ML estimates

At the ML model of the study of a defect (r²SCAN+rVV10, against HSE06's band edges) level, a Zr substitutional on Nd (Zr_Nd) in Nd2O5Te [#39] (remark: further charges may be stable) shows a defect formation energy at mid-gap under the most favorable growth conditions of 0.66 eV.

According to ML-r²SCAN+rVV10, Fm-3m lead(110) on top of I-42d magnesium silicon arsenide (110) (remark: this method failed a lab check) has an interface separation energy of 0.72 J/m².

At the ML-r²SCAN on a learned potential's paths level, Li hopping between interstitial positions in AlLiMg2S4 [#13] (ion charge: 1, path: the easiest) shows an activation energy for migration of 0.39 eV.

At the ML-r²SCAN+D3 level, Sb–Se glass (51 at.% Sb and 49 at.% Se) (remark: a learned potential made the glass) shows a formation energy E_f of -0.14 eV per atom.

At the ML-r2SCAN meta-GGA level, non-crystalline Mo–W (77 at.% Mo and 23 at.% W) (remark: a learned potential made the glass; the modulus is about 15% above a fully relaxed glass's) shows a Young's modulus E of 183 GPa.

According to ML-r2SCAN meta-GGA, B2MgO5Ra [#14] has a valence-band hole effective mass of 8.8 mₑ.

At the ML-r²SCAN+rVV10 level, the (100) facet of Ag2BInS4 [#82] shows a specific surface energy of 0.68 J/m².

According to ML-HSE06 hybrid DFT, CeYAs7WO14 [C2221] has an ε_inf of 4.32.

At the ML-r²SCAN+rVV10 level, Ba2PdSe [#166] shows a mean linear CTE at room temperature of 14.8 ppm/°C.

At the ML-r2SCAN meta-GGA level, HfRu3 [Pmmn] shows a compression modulus of 249 GPa.

According to ML-r2SCAN meta-GGA, amorphous SiO2/HfO2 with an oxide layer of 75% Li and 25% Nb (remark: a learned potential made the glass; this method failed a lab check; the HfO2 is largely crystalline) has a ΔV_th of -0.805 V.

According to ML-HSE06 hybrid DFT, Ti10Zn4SnGe2N20 [P21/m] has an estimated band gap of 1.30 eV.

At the ML-r2SCAN meta-GGA level, the (10-13) facet of Ga3RuZr2 [#194] shows a vacuum work function of 3.96 eV.

At the ML-r²SCAN+rVV10 level, amorphous Al60Ta35Ti5 oxide (remark: a learned potential made the glass) shows a density of 5.38 g cm⁻³.

According to ML-r²SCAN+rVV10 with HSE06 band edges, P4/mmm titanium aluminide (101) on top of Pmn21 AgCu2PS4(110) (remark: this method failed a lab check) has a φ_Bn of 1.62 eV.

According to ML-HSE06 with spin–orbit coupling, the In0.3125Al0.6875As0.5625P0.4375/ZnxMg1−xSe (x = 0.4375) heterojunction (substrate: GaAs(001)) (remark: this method failed a lab check) has a CBO (Zn0.4375Mg0.5625Se − In0.3125Al0.6875As0.5625P0.4375) of -0.01 eV.